## ScMo2O7Br (P2/c)
ML-r2SCAN results
universal elastic anisotropy index: 2.15

## Hf8Ta6Cu3Se4 (Pm)
ML-r2SCAN+rVV10 results
formation energy E_f calculated with spin–orbit coupling (SOC): -0.48 eV atom⁻¹